A fitted model's guesses for possibly hypothetical materials (not calculations)

Ga7In8Zn8AlTe16Se16 (P1) / ML-r²SCAN / static εr: 11.2
UO5S (P4/n) / ML-r2SCAN+U+rVV10 and HSE06 / static εr: 9.9
CuNb2Y6As3O23 (P21) / ML-r2SCAN and HSE06 / static εr: 18.1
PbSnO3 (Pbam) / ML-r2SCANh / static εr: 43.8
AlZnIO6 (P-31c) / ML-r2SCAN+D4 / static εr: 11.4
GaLi5S4 (P-42m) / ML-r²SCAN / static εr: 9.0
LiMg6CoS4O20 (Cmcm) / ML-HSE / static εr: 7.6
In3Ru (P42/mnm) / ML-r²SCAN / static εr: 36.1
SrGeTeO6 (P312) / ML-r²SCAN / static εr: 9.0
NiC2O4 (P21/c) / ML-r2SCAN+U and HSE06 / static εr: 5.88
Cu2AlPS4 (I-4) / ML-r²SCAN / static εr: 9.8
Zn2Ge2AsP3 (C2) / ML-r²SCAN / static εr: 12.7
AlSb3P6O24 (R3) / ML-r²SCAN / static εr: 6.48
Ag6RbCs2F21 (C2/c) / ML-r2SCAN and HSE06 / static εr: 5.51
KDyP2O7·2H2O (P21/c) / ML-r2SCAN+D4 / static εr: 6.7
Pb3Bi2Po6 (Pmmn) / ML-r2SCAN+rVV10 / static εr: 147